Surrogate-model predictions for materials that may not exist

ML-r2SCAN+U run on SrGd2Co2O7 [P21/m] finished: CBM effective mass = 1.6 m₀
ML-DFT (r2SCAN) run on orthorhombic Ti3NiIr2InAl2 [Amm2, orthorhombic] finished: shear modulus μ = 88 GPa
ML-r2SCAN+rVV10 with HSE06 band edges run on AlF3(0001) [R-3c] contacted by MgAg(110) [Pm-3m] (remark: this method failed a lab check) finished: n-type Schottky barrier = 2.7 eV
ML-r2SCAN with HSE06 band edges run on BaIn2O4 [P21/c], F on O's site (remark: further charges may be stable) finished: (0/+) CTL above the VBM = 2.7 eV
ML-DFT (r2SCAN) run on Zn3Zr9As2N10 [P-3m1] finished: room-temperature resistivity = 62 micro-ohm cm
ML-r2SCAN+rVV10 with HSE06 band edges run on film of CuZn(110) on HfGeO4(001) finished: n-type Schottky barrier = 1.7 eV
ML-r2SCAN+rVV10 with HSE06 band edges run on WSe2(0001) [P63/mmc] on HfZrO4(001) [P21] [ferroelectric hafnia (100)] finished: valence band offset ΔEv (positive if lower in HfZrO4) = 3.4 eV
ML-HSE06 with spin–orbit coupling run on GaAsSb (50% Sb)–InAs heterointerface on a (001) InP substrate (remark: this method failed a lab check) finished: conduction band offset ΔEc (positive if lower in GaAs0.5Sb0.5) = -0.6 eV
ML-hybrid DFT (HSE06) run on BaY2ZnO5 [I4/mcm], Mn on Y's site (remark: further charges may be stable) finished: (-/0) CTL above the VBM = 1.8 eV
an ML model of a dielectric-dependent hybrid with spin–orbit coupling run on β-Al0.75In0.5Ga0.75O3/β-Al0.25Ga1.75O3 on β-Al0.5Ga1.5O3(001) (remark: this method failed a lab check) finished: conduction band offset ΔEc (positive if lower in β-Al0.75In0.5Ga0.75O3) = 0.2 eV
ML-DFT-PBEsol run on cubic LaY7P16 [Fd-3m, cubic] finished: room-temperature resistivity = 43 micro-ohm cm
ML-hybrid DFT (HSE06) run on DySrB5O10 [P21/c] (remark: 4f levels left out) finished: estimated bandgap = 7.6 eV
ML-r2SCAN+D3 run on amorphous AsSbTeS (atomic ratio As:Sb:Te:S = 20:16:18:46) (remark: a learned potential made the glass) finished: estimated Eg (without band tails) = 1.4 eV
ML-DFT (r2SCAN) run on tetragonal La2Ga3 [I4/mmm, tetragonal] finished: bare plasma frequency ωpl = 3.2 eV
ML-r2SCAN+rVV10 run on bilayer Ta2TeS2 (remark: this method failed a lab check) finished: work of adhesion (Wad) = 0.36 J m⁻²
ML-HSE06+D3 run on triclinic CsZnScSe2S [P-1, triclinic] finished: E_f = -1.5 eV per atom